{"formula": "P63mc ZnO(11-20) deposited on Pm-3m CsPbBr3(110)", "xc": "ML-r2SCAN+rVV10 with HSE06 band edges", "hole barrier from ZnO into CsPbBr3 [eV]": -1.93}